Estimated by a model fitted to DFT

formula	method	remark	interface separation energy [J m-2]
P63/mmc Re(0001) on Cmc21 Y3GaO6(110)	estimated r2SCAN+rVV10	this method failed a lab check: work of separation	1.17
cubic Ti$_{2}$C (100) on cubic ScPd$_{3}$ (100)	estimated r2SCAN+rVV10	-	3.31
hexagonal LaGa$_{2}$ (0001) on trigonal MgBr$_{2}$ (0001)	estimated r2SCAN+rVV10	this method failed a lab check: work of separation	0.56
Im-3m Li(110) on I4/mmm Pr2O2Te(103)	estimated r2SCAN+rVV10	this method failed a lab check: work of separation	0.95
cubic Fe (111) on hexagonal WS$_{2}$ (0001)	estimated r2SCAN+rVV10	this method failed a lab check: work of separation	0.99
orthorhombic Pd$_{3}$S (110) on cubic La (111)	estimated r2SCAN+rVV10	-	3.96
rhombohedral Al$_{2}$O$_{3}$ (0001) on trigonal CaCd$_{2}$Sb$_{2}$ (0001)	estimated r2SCAN+rVV10	-	1.45
L12 HfIr$_{3}$ (110) on cubic MgAl$_{2}$O$_{4}$ (100)	estimated r2SCAN+rVV10	this method failed a lab check: work of separation	2.72